ML estimates for real and hypothetical materials (not calculations).

When Al36AuB11N48 (P1, no. 1) is calculated with ML-DFT-r2SCAN (remark: without LO-TO splitting), the highest optical phonon frequency at Γ is 1108 cm^-1.
When PdRuSc2 (Fm-3m, no. 225) is calculated with ML-DFT-r2SCAN, the bulk modulus B is 142 GPa.
When melt-quenched amorphous zirconium-tellurium-selenium (7 at.% Zr, 60 at.% Te and 33 at.% Se) is calculated with ML-r2SCAN+rVV10 (remark: a learned potential made the glass), the density ρ is 5.3 g cm⁻³.
We ran ML-r2SCAN+rVV10 with HSE06 band edges on Ga(010)/single-layer WSi2N4 (remark: this method failed a lab check) and found that its electron Schottky barrier is 1.4 eV.
When melt-quenched amorphous germanium-arsenic-antimony-tellurium-sulfur (13 at.% Ge, 12 at.% As, 32 at.% Sb, 21 at.% Te and 22 at.% S) is calculated with ML-r2SCAN+D3 (remark: a learned potential made the glass), the formation energy E_f is 0.0 eV/atom.
We ran ML-r2SCAN+rVV10 on P63/mmc Tl(10-11) on Ccce AuSn4(001) (remark: this method failed a lab check) and found that its W_sep is 1.0 J/m^2.
We ran ML-DFT-r2SCAN on Al3Fe4Si(211) (Im-3m, no. 229) and found that its electron work function is 4.4 eV.
We ran ML-DFT-r2SCAN on a crystalline NbWC2/a-Al2O3 stack (remark: a learned potential made the glass; this method failed a lab check) and found that its effective work function of the metal on the dielectric is 4.1 eV.
We ran ML-r2SCAN and r2SCAN+rVV10 on Na3As (P63/mmc, no. 194) and found that its ε_∞ is 7.0.
When Zn2SiO4 (P21/c, no. 14) is calculated with ML-DFT-HSE06 (remark: without LO-TO splitting), the highest optical phonon frequency at Γ is 1025 cm^-1.
We ran ML-r2SCAN+U on Ge4Zn3O8 (C2/m) and found that its ΔH_f is -1.5 eV/atom.
When a Ba3Rh/a-HfSiO4 stack, with 4.5 O/nm² at the interface is calculated with ML-DFT-r2SCAN (remark: a learned potential made the glass; this method failed a lab check), the effective work function of the metal on the dielectric is 3.6 eV.
We ran ML-r2SCAN+rVV10 with HSE06 band edges on F-43m ZnTe(110) on top of F-43m BeTe(110) and found that its ΔE_v (ZnTe relative to BeTe) is 0.0 eV.
We ran an ML model of a dielectric-dependent hybrid+SOC on the interface of SrTi0.25Ge0.75O3 with AgTaO3, strained to Y0.5Bi0.5LuO3 (001) (remark: this method failed a lab check) and found that its ΔE_v (SrTi0.25Ge0.75O3 relative to AgTaO3) is -0.2 eV.
We ran ML-DFT-r2SCAN on the Nb3Ge/SiGe(110) interface and found that its specific interfacial energy is 0.6 J/m^2.
We ran ML-r2SCAN+rVV10 with HSE06 band edges on Pm-3m HfIr3(110) deposited on Fm-3m BaF2(110) (remark: this method failed a lab check) and found that its electron Schottky barrier is 2.2 eV.
We ran ML-r2SCAN and r2SCAN+rVV10 on CaHAsO4·2H2O (Cc) and found that its static relative permittivity is 6.3.
We ran ML-DFT-r2SCAN on the (51-2) surface of CsAlH3 (C2/m) and found that its VBM depth below vacuum is 4.0 eV.
When the interface of β-Al0.75In0.5Ga0.75O3 with β-AlIn0.5Ga0.5O3, strained to β-Al1.25Ga0.75O3 (−201) is calculated with an ML model of a dielectric-dependent hybrid+SOC (remark: this method failed a lab check), the ΔE_c (β-AlIn0.5Ga0.5O3 relative to β-Al0.75In0.5Ga0.75O3) is 0.1 eV.
When N replacing Se in BaSe3 (P-421m, no. 113) is calculated with ML-r2SCAN+rVV10 with HSE06 band edges (remark: further charges may be stable), the charge-state transition level (-/0) referenced to the VBM is 1.2 eV.
When Pnma GdAlO3(100) on top of P63/mmc WS2(0001), fit 2 is calculated with ML-r2SCAN+rVV10 with HSE06 band edges (remark: 4f levels left out), the ΔE_v (GdAlO3 relative to WS2) is -2.2 eV.
When baddeleyite-structured HfO2(−111) covered by TiN(001) is calculated with ML-r2SCAN+rVV10 (remark: this method failed a lab check), the W_sep is 1.3 J/m^2.
We ran ML-DFT-r2SCAN on UAlBa2O6 (Fm-3m, no. 225) and found that its valence-band hole effective mass is 20 m₀.
We ran ML-DFT-r2SCAN on Al3Au2O6 (P-62m, no. 189) and found that its ΔH_f is -2.2 eV/atom.